Approximate values from a learned model for materials that may not exist (not calculations):

Compound & Space group & Method & Interband ε2 (1 eV) \\
\hline
tetragonal In1 Pt2 Zn1 & I4/mmm, No. 139 & ML-r2SCAN & 10.1 \\
orthorhombic Au2 Mg1 Sc3 & Cmmm, No. 65 & ML-r2SCAN & 22.9 \\
cubic Ge1 Ir1 Mo1 Ti1 & F-43m, No. 216 & ML-r2SCAN & 10.1 \\
tetragonal La3 Pd12 Sn1 & P4/mmm, No. 123 & ML-r2SCAN & 17.0 \\
NaCaGa2Si2 & C2/m & ML-r2SCAN & 10.9 \\
orthorhombic S1 Se1 & Cmcm, No. 63 & ML-r²SCAN+rVV10 & 5.21 \\
cubic Ca1 Ga1 Y1 Zn1 & F-43m, No. 216 & ML-r2SCAN & 18.8 \\
orthorhombic Co2 Hf5 In4 & Pbam, No. 55 & ML-r2SCAN & 34.3 \\
orthorhombic Ag4 Au4 Mg3 & Immm, No. 71 & ML-r2SCAN & 33.0 \\
triclinic Mo6 Tb3 W3 Zn1 & P1, No. 1 & ML-r2SCAN & 47.0 \\
rhombohedral La1 Sb2 Y1 & R-3m, No. 166 & ML-r²SCAN+rVV10 & 10.2 \\
monoclinic Ca2 Cu4 Ga5 Sr3 & C2/m, No. 12 & ML-r2SCAN & 31.5 \\